Output of a DFT surrogate for possibly hypothetical materials

Calculations on a neutral Ta vacancy in TaRu5 (P6/mmm) (Ta-rich) with ML-r2SCAN yield a formation energy before geometry optimization of 4.29 eV.
Calculations on Va_Rh× in La₆Zn₃Tc₂Rh (C2) (μ_Rh at the Rh-rich limit) with ML-r2SCAN yield a formation energy before geometry optimization of 2.08 eV.
With ML-r2SCAN, we obtain for Va_Sn× in Heusler Co₂TaSn (μ_Sn at the Sn-rich limit) a formation energy before geometry optimization of 2.83 eV.
With ML-r2SCAN, we obtain for Va_Sr× in SrGaN (P4/nmm) (μ_Sr at the Sr-rich limit) a formation energy before geometry optimization of 5.08 eV.
With ML-r2SCAN, we obtain for Va_La× in Sr₂LaB₆Pd₆ (P4₂/mnm) (μ_La at the La-rich limit) a formation energy before geometry optimization of 4.17 eV.
Calculations on Va_Ni× in Fe₂Ni₈Cu (C2/m) (μ_Ni at the Ni-rich limit) with ML-r2SCAN yield a formation energy before geometry optimization of 1.66 eV.
Calculations on Va_Sb× in HoIrSb₂ (P4/nmm) (μ_Sb at the Sb-rich limit) with ML-r2SCAN yield a formation energy before geometry optimization of 1.45 eV.
Calculations on Va_Ga× in Cu₂MnGa (Fm-3m) (μ_Ga at the Ga-rich limit) with ML-r2SCAN yield a formation energy before geometry optimization of 1.98 eV.
With ML-r2SCAN, we obtain for Va_Cr× in TiCr₂ZrC₂ (P6₃/mmc) (μ_Cr at the Cr-rich limit) a formation energy before geometry optimization of 2.58 eV.
With ML-r2SCAN, we obtain for Va_H× in Na₂H₂P₂O₇ (P6₃/m) (μ_H at the H-rich limit) a formation energy before geometry optimization of 3.38 eV.
Calculations on Va_Ge× in Ir₃Ge₇ (Im-3m) (μ_Ge at the Ge-rich limit) with ML-r2SCAN yield a formation energy before geometry optimization of 1.17 eV.
Calculations on Va_O× in Ba₃Zr₃CdCo₂O₁₂ (P-4) (μ_O at the O-rich limit) with ML-r2SCAN yield a formation energy before geometry optimization of 5.6 eV.